Ba3Mo3AsN5 in Pnma, orthorhombic, V_N⁰, nitrogen-rich environment by ML-DFT (r2SCAN) => energy of formation 2.58 eV